Rough figures, taken from calculations and perturbed at random.

The CBO (BN − TiNBr) that approximate r²SCAN+rVV10 with HSE06 band edges assigns to BN on TiNBr is about 4.58 eV.
Using approximate r²SCAN (VASP, relaxed, k points: 3), we find that the change in electron Schottky barrier height for P for Ge in the film (site 6, with 5 Ti, 1 Ge and 1 Si as neighbours) at a contact of amorphous Ti0.50(Si,Ge)0.50 on Si0.5Ge0.5, wide sample 4 is 0.02 eV.
In this work, the minimum energy found with respect to the nearest pair for charge +1 and defect–defect distance 4.98 Å for C on O's site next to Mo on In's site in bixbyite In2O3 (Ia-3) (remark: a level of C_O–Mo_In may be missing) at the approximate r2SCAN level is 2.7 eV.
Note on F-43m BeTe(110) on R-3m Bi2Te3(0001): VBO (BeTe − Bi2Te3) with approximate r²SCAN+rVV10 with HSE06 band edges is -0.2 eV.
Approximate r²SCAN with HSE06 band edges puts the Schottky barrier Φn for ZrNi2Ga on ZnO(0001) (remark: this method failed its lab check) at -0.66 eV.
Here the complex binding energy for (Ba_Hf-F_i)^-1 from Ba_Hf^0 + F_i^-1 (energy cost of separating the pair) for F_i–Ba_Hf in monoclinic hafnium(IV) oxide (P21/c, monoclinic) (remark: Ba_Hf–F_i can rearrange into a lower defect; the host may rearrange around Ba_Hf(0); F_i can rearrange into a lower defect) is given by approximate PBE0 as about 1.8 eV.
The approximate r²SCAN (Ansatz, on VASP's structure) result for the E_seg relative to the bulk of the Sn-for-Si substitution at plane 4, site 1 (4-fold coordinated by Si) in a-Ti0.50Si0.50-on-Si contact sample 14 is about -0.07 eV.
For diffusion of nickel-site ruthenium via nickel vacancies in Ni (nickel) (Fm-3m, cubic, fcc), we find the approximate r2SCAN Eb (solute–vacancy, positive = attractive) to be about 0.02 eV.
If you need the VBO (In0.9375Al0.0625As − In0.75Al0.25As0.4375Sb0.5625) for the Al0.0625In0.9375As/In0.75Al0.25As0.4375Sb0.5625 heterojunction (substrate: GaSb(001)), approximate HSE06 with spin–orbit coupling gives -0.44 eV.
Approximate HSE06 with spin–orbit coupling | Ge/In0.1875Al0.25Ga0.5625As on Ge(110) (remark: this method failed a lab check: barrier for electrons) | CBO (In0.1875Al0.25Ga0.5625As − Ge) | about 0.1 eV
Here the upper bound to the energy barrier for migration in three dimensions for ruthenium hopping between interstitial positions in ZnO (zinc monoxide) (P63mc, hexagonal, wurtzite, 2+ charge state) (remark: At the highest saddle the closed shell isn't the lowest electronic state; If the spin changes on the way, to 4 unpaired electrons, the barrier in r2SCAN in the smaller cell could be as low as 1.13 eV; If the spin changes on the way, to 2 unpaired electrons, the barrier in r2SCAN could be as low as 1.01 eV; If the spin changes on the way, to 2 unpaired electrons, the barrier in HSE06 could be as low as 1.35 eV) is given by approximate r2SCAN as 1.8 eV.
Within approximate HSE06, the dopant segregation energy (interface minus Si bulk) for the Br interstitial at the interface between Si0.75Ge0.25 and the Si(110) substrate (areal density 1.19 × 10¹⁴ cm⁻²) (remark: another sort of site lies lower; the alloy is an ordered stand-in) comes to about -0.07 eV.
Approximate HSE06 predicts the [0 1 0] migration barrier for chromium hopping between interstitial positions in InGaZnO4 (indium gallium zinc oxide) (P2/m, monoclinic, ordered crystalline, 3+ charge state, unpaired electrons: 3) (remark: r2SCAN's barrier changed by +0.41 eV from the smaller supercell to the larger, so it may not be converged in the cell's size) to be about 1.67 eV.
According to approximate r2SCAN, the work of separation W_sep without relaxation for a crystalline V3TiN4 electrode on a-ZrO2, with 7 interfacial O atoms per nm² (remark: a learned potential made the glass) equals about 3.8 J m⁻².
[approximate r²SCAN+rVV10 with HSE06 band edges] The VBO (GeI2 − phosphorene) for a vertical phosphorene/GeI2 heterostructure of monolayers (remark: this method failed a lab check: barrier for holes) is about -0.56 eV.
For the complex binding energy for (V_Sn-H_i)^+1 from V_Sn^0 + H_i^+1 (energy cost of separating the pair) for H_i–V_Sn in rutile tin(IV) oxide (remark: v_Sn–H_i(+1) can rearrange into a lower defect; the host may rearrange around v_Sn–H_i(+1); v_Sn–H_i can rearrange into a lower defect; v_Sn(0) can rearrange into a lower defect; the host may rearrange around v_Sn(0); v_Sn can rearrange into a lower defect), the approximate PBE0 value is about 1.48 eV.
Checked the approximate r²SCAN+rVV10 with HSE06 band edges CBO (WTeS − WSSe) for a vertical WTeS/WSSe heterostructure of monolayers and got -0.58 eV.
Approximate r2SCAN predicts the Gibbs energy of GB segregation for Ru with Ti in solid solution (650 K) to be about -0.32 eV.
